Calculated results with some random noise added

| Formula | Symmetry | System | Method | Remark | Result |
|---|---|---|---|---|---|
| Ga2O3 | - | interstitial Pd atoms with charge +2, β-phase | approximate HSE06 | - | rate-limiting migration barrier (along [0 1 0]) 0.76 eV |
| Al2O3 | C2/m | interstitial Fe atoms with charge +1, θ-phase, unpaired electrons: 3 | approximate HSE06 | - | rate-limiting migration barrier (along [0 1 0]) 0.4 eV |
| zinc-blende GaP | - | interstitial Cu atoms in charge state +1 | approximate r2SCAN | - | diffusion barrier (in all three dimensions) 0.75 eV |
| ZrSiO4 | - | Co interstitial with charge +3, zircon-type | approximate r2SCAN | At the highest saddle the closed shell isn't the lowest electronic state; If the spin changes on the way, to 4 unpaired electrons, the barrier in r2SCAN could be as low as 1.07 eV; If the spin changes on the way, to 4 unpaired electrons, the barrier in HSE06 could be as low as 0.86 eV; If the spin changes on the way, to 2 unpaired electrons, the barrier in r2SCAN in the smaller cell could be as low as 1.23 eV | migration barrier (along [0 0 1]) 2.29 eV |
| fluorite-type CoSi2 | - | Mn_Co–V_Co complex | approximate r2SCAN | The search reached its limit of time before it had tried every likely hop, so a lower path is likelier than usual | hopping barrier for long-range diffusion (at least along [0 1 1]) 2.41 eV |
| zinc-blende ZnTe | - | Li atom at an interstitial site [+1] | approximate r2SCAN | - | migration barrier (in all three dimensions) 0.57 eV |
| GaSb | F-43m | interstitial Ta atoms in the +1 charge state, zinc-blende, unpaired electrons: 2 | approximate r2SCAN | The search reached its limit of time before it had tried every likely hop, so a lower path is likelier than usual | long-range migration barrier (in all three dimensions) 2.14 eV |
| YF3 | Pnma | diffusing Ni interstitials with charge +2, orthorhombic, unpaired electrons: 2 | approximate HSE06 | - | migration barrier (along [0 1 0]) 1.84 eV |